Properties predicted by machine learning for possibly hypothetical materials (not first-principles results):

We ran ML-r2SCAN on Mo3Li2S4 (space group P-1, No. 2) and found that its energy offset of the second conduction band from the first is 0.19 eV. We ran ML-r2SCAN on Ga2ZnGe2Te2S (space group P-3m1, No. 164) and found that its energy offset of the second conduction band from the first is 0.21 eV. We ran ML-r2SCAN+rVV10 on Tl2BrCl (space group P4/mmm) and found that its energy offset of the second conduction band from the first is 0.75 eV. When C12H32CaO19 (space group C2, No. 5) is calculated with ML-r2SCAN+rVV10, the energy offset of the second conduction band from the first is 0.08 eV. We ran ML-r2SCAN+rVV10 on Cs4Sc4SiSnS12 (space group Cc, No. 9) and found that its energy offset of the second conduction band from the first is 0.24 eV. When In2Te3Se2 (space group C2/m) is calculated with ML-r2SCAN+rVV10, the energy offset of the second conduction band from the first is 0.50 eV. When Al2BaI8 (space group C2/m, No. 12) is calculated with ML-r2SCAN+rVV10, the energy offset of the second conduction band from the first is 0.36 eV. When Sr2KIO6 (space group P21/c, No. 14) is calculated with ML-r2SCAN, the energy offset of the second conduction band from the first is 0.46 eV. When AuNiCa2O3F3 (space group Cm, No. 8) is calculated with ML-r2SCAN+U, the energy offset of the second conduction band from the first is 1.92 eV. When AlInAu2S4 (space group I-42m, No. 121) is calculated with ML-r2SCAN, the energy offset of the second conduction band from the first is 2.08 eV. We ran ML-r2SCAN on strontium pyroantimonate (Sr2Sb2O7) (space group Imma, No. 74) and found that its energy offset of the second conduction band from the first is 3.06 eV. When Er3B5S12 (space group Pmna, No. 53) is calculated with ML-r2SCAN, the energy offset of the second conduction band from the first is 0.00 eV. When FeLiTlF6 (space group Imma, No. 74) is calculated with ML-r2SCAN, the energy offset of the second conduction band from the first is 0.65 eV. We ran ML-r2SCAN on InY2N3 (space group Pnn2, No. 34) and found that its energy offset of the second conduction band from the first is 0.67 eV. We ran ML-r2SCAN on orthorhombic caesium perchlorate and found that its energy offset of the second conduction band from the first is 0.76 eV. We ran ML-r2SCAN+rVV10 on CaCsTeCl (space group R3m, No. 160) and found that its energy offset of the second conduction band from the first is 1.40 eV.